# Output of a DFT surrogate for possibly hypothetical materials (not calculations)

With an ML model of a learned potential, we obtain for amorphous Si96Al4 oxide a mass density (ρ) of 2.18 g/cc.

Calculations on Re(10$\bar{1}$0) grown on BaCu$_{2}$O$_{2}$(112) with ML-r²SCAN+rVV10 (remark: this method failed a lab check) yield a separation work of 2.50 J m-2.

With ML-DFT-r2SCAN, we obtain for GaPO4 (space group P-1) a m$_{h}$* of 7.4 mₑ.

Calculations on Ca$_{4}$CoHO$_{5}$ (space group Pnma) with ML-r²SCAN+U yield an E$_{f}$ of -2.57 eV/atom.

Calculations on P-3m1 Pr2O2S(0001) on R3m MoS2(0001), fit 2 with ML-r²SCAN+rVV10 with HSE06 band edges (remark: 4f levels left out) yield a ΔE$_{v}$ (Pr$_{2}$O$_{2}$S relative to MoS$_{2}$) of -0.17 eV.

Calculations on La$_{6}$Ga$_{30}$Ir$_{2}$Pt (space group I4/mmm) with ML-DFT-r2SCAN yield an E$_{f}$ of -0.57 eV/atom.

With ML-r²SCAN with HSE06 band edges, we obtain for a S vacancy in K$_{2}$LiBS$_{3}$ (space group C2) (in the growth that favours it most) (remark: further charges may be stable) a defect formation enthalpy with the Fermi energy at midgap of 2.64 eV.

Calculations on the Pd$_{5}$B$_{2}$/β-Ga$_{2}$O$_{3}$($\bar{2}$01) interface with ML-DFT-r2SCAN yield a γ$_{int}$ of 1.17 J m-2.

Calculations on Pb$_{2}$BeGe$_{2}$O$_{7}$ (space group C2) with ML-DFT-r2SCAN yield a r2SCAN-calculated ε$_{inf}$ of 4.10.

With ML-r²SCAN+rVV10, we obtain for glassy B$_{0.51}$Al$_{0.31}$P$_{0.18}$O$_{x}$ (remark: a learned potential made the glass) an E-modulus of 51.4 GPa.

Calculations on ZrSe$_{2}$ monolayer contacted by Ir(110) with ML-r²SCAN+rVV10 yield an unrelaxed interfacial cleavage energy of 1.85 J m-2.

Calculations on bilayer Li$_{2}$WS$_{4}$ with ML-r²SCAN+rVV10 (remark: this method failed a lab check) yield an interfacial work of separation of 0.179 J m-2.

Calculations on the YZn$_{12}$/InGaAs$_{2}$(110) interface with ML-r²SCAN with HSE06 band edges (remark: this method failed a lab check) yield a barrier height Φ$_{Bn}$ of -0.12 eV.

Calculations on C$_{20}$H$_{24}$N$_{2}$ (space group P$\bar{1}$) with ML-DFT-HSE06 yield a predicted band gap of 3.57 eV.

Calculations on α-In$_{2}$Se$_{3}$ monolayer (tetrahedral In down) contacted by As(01$\bar{1}$2) with ML-r²SCAN+rVV10 yield an unrelaxed interfacial cleavage energy of 0.28 J m-2.

Calculations on P312 SrGeTeO6(11-20) on Fm-3m Xe(100) with ML-r²SCAN+rVV10 with HSE06 band edges yield a ΔE$_{v}$ (SrGeTeO$_{6}$ relative to Xe) of -0.79 eV.

With ML-r²SCAN with HSE06 band edges, we obtain for the Ni$_{4}$B$_{3}$/Si(111) interface, with segregated Hf (remark: this method failed a lab check) a barrier height Φ$_{Bn}$ of 0.40 eV.

With ML-r²SCAN+D4, we obtain for Ti8Bi2Te (space group C2/m) an E$_{f}$ of -0.24 eV/atom.

With ML-DFT-HSE06, we obtain for I incorporated on the Te sublattice in La$_{2}$TeO$_{6}$ (lanthanum orthotellurate) (space group P2/c) (remark: further charges may be stable) a (+/0) defect level above the top of the valence band of 1.66 eV.

With ML-DFT-r2SCAN, we obtain for a (103)-oriented surface of ThVN$_{2}$ (space group Pnma) an E$_{ad}$ of O using r²SCAN of -2.90 eV.

With ML-DFT-HSE06, we obtain for Co incorporated on the Li sublattice in Li$_{4}$GeO$_{4}$ (lithium orthogermanate) (space group Cmcm) (remark: further charges may be stable) a (+/0) defect level above the top of the valence band of 4.38 eV.

With ML-HSE06 + spin-orbit coupling, we obtain for the In$_{x}$Al$_{1-x}$As (x = 0.625)/InP interface on a (110) GaSb substrate (remark: this method failed a lab check) a ΔE$_{v}$ (In$_{0.625}$Al$_{0.375}$As relative to InP) of 0.19 eV.

Calculations on C incorporated on the O sublattice in BaAu$_{2}$O$_{4}$ (space group I4$_{1}$/a) with ML-DFT-HSE06 (remark: further charges may be stable) yield a (0/-) defect level above the top of the valence band of 2.27 eV.

Calculations on melt-quenched amorphous Co–Nb–Si (70 at.% Co, 19 at.% Nb and 11 at.% Si) with ML-DFT-r2SCAN (remark: a learned potential made the glass) yield a formation energy of -0.04 eV/atom.